Surrogate-model predictions for materials that may not exist.

According to ML-r²SCAN, cubic Ag5 Au1 Se4 (space group Fm-3m, No. 225) has a resistivity ρ at 300 K of 59 μΩ-cm. According to ML-PBEsol with spin–orbit coupling, CaTl (space group I-43d) has a resistivity ρ at 300 K of 48 μΩ-cm. At the ML-GGA-PBEsol level, hexagonal B4 Mo1 Ni1 (space group P6/mmm, No. 191) shows a resistivity ρ at 300 K of 17.7 μΩ-cm. According to ML-r²SCAN, monoclinic Ca2 Pd2 Si1 (space group C2/m, No. 12) has a resistivity ρ at 300 K of 39.9 μΩ-cm. According to ML-r²SCAN, TaGeTe (space group P4/nmm) has a resistivity ρ at 300 K of 33.3 μΩ-cm. At the ML-r²SCAN level, rhombohedral Ca8 Ga12 In5 (space group R-3c, No. 167) shows a resistivity ρ at 300 K of 53 μΩ-cm. At the ML-GGA-PBEsol level, GdZn (space group Cmcm) shows a resistivity ρ at 300 K of 68 μΩ-cm. At the ML-r²SCAN level, tetragonal Mo1 Ta7 (space group P4/mmm, No. 123) shows a resistivity ρ at 300 K of 14.7 μΩ-cm. According to ML-GGA-PBEsol, cubic Co1 Mg1 Pr4 (space group F-43m, No. 216) has a resistivity ρ at 300 K of 257 μΩ-cm. According to ML-GGA-PBEsol, orthorhombic Co2 In1 Sc1 (space group Pmma, No. 51) has a resistivity ρ at 300 K of 54 μΩ-cm. At the ML-r²SCAN level, TaCu3 (space group Fm-3m) shows a resistivity ρ at 300 K of 18.3 μΩ-cm. According to ML-r²SCAN, Y3Te4Ga2 (space group C2/m) has a resistivity ρ at 300 K of 91 μΩ-cm. At the ML-r²SCAN level, monoclinic C1 N1 Zr2 (space group C2/m, No. 12) shows a resistivity ρ at 300 K of 13.7 μΩ-cm. At the ML-r²SCAN level, PrNi7 (space group C2/m) shows a resistivity ρ at 300 K of 16.9 μΩ-cm. At the ML-r²SCAN level, tetragonal In5 La1 Ni2 (space group I4/mmm, No. 139) shows a resistivity ρ at 300 K of 17.8 μΩ-cm. According to ML-r²SCAN, tetragonal Mn1 Pd6 W1 (space group P4/mmm, No. 123) has a resistivity ρ at 300 K of 28.0 μΩ-cm. At the ML-r²SCAN level, Mn3Pd2 (space group P2/m) shows a resistivity ρ at 300 K of 25.8 μΩ-cm. According to ML-r²SCAN, Sc2PbC MAX phase has a resistivity ρ at 300 K of 16.9 μΩ-cm. According to ML-r²SCAN, orthorhombic Al2 Ca1 Ni1 (space group Cmcm, No. 63) has a resistivity ρ at 300 K of 14.6 μΩ-cm. According to ML-r²SCAN, orthorhombic C1 Co7 Cr6 Ge14 Nd7 (space group Cmcm, No. 63) has a resistivity ρ at 300 K of 128 μΩ-cm. At the ML-PBEsol with spin–orbit coupling level, orthorhombic Bi1 Co1 S5 Y1 (space group Cmme, No. 67) shows a resistivity ρ at 300 K of 80 μΩ-cm. At the ML-r²SCAN level, orthorhombic Cu1 Na1 Sb2 (space group Cmcm, No. 63) shows a resistivity ρ at 300 K of 33.7 μΩ-cm. At the ML-GGA-PBEsol level, orthorhombic Bi1 C2 Y4 (space group Cmcm, No. 63) shows a resistivity ρ at 300 K of 97 μΩ-cm. According to ML-r²SCAN, Ti3P4 (space group Immm) has a resistivity ρ at 300 K of 29.0 μΩ-cm. At the ML-r²SCAN level, orthorhombic Cu1 Ho1 Ni2 Zn2 (space group Cmmm, No. 65) shows a resistivity ρ at 300 K of 11.4 μΩ-cm. According to ML-r²SCAN, AuGa (space group P213) has a resistivity ρ at 300 K of 23.7 μΩ-cm. At the ML-r²SCAN level, triclinic Ge1 N3 Ti4 (space group P1, No. 1) shows a resistivity ρ at 300 K of 53 μΩ-cm. According to ML-r²SCAN, In3Sb (space group Pm-3m) has a resistivity ρ at 300 K of 18.8 μΩ-cm. According to ML-PBEsol with spin–orbit coupling, hexagonal Mg1 Pt1 Sr1 (space group P-62m, No. 189) has a resistivity ρ at 300 K of 23.3 μΩ-cm. At the ML-r²SCAN level, Re4OsC (space group P-3m1) shows a resistivity ρ at 300 K of 14.5 μΩ-cm. According to ML-r²SCAN, cubic Al1 Co2 Ru1 (space group Fm-3m, No. 225) has a resistivity ρ at 300 K of 11.7 μΩ-cm. At the ML-r²SCAN level, V4PGeC2 (space group P-6m2) shows a resistivity ρ at 300 K of 29.1 μΩ-cm.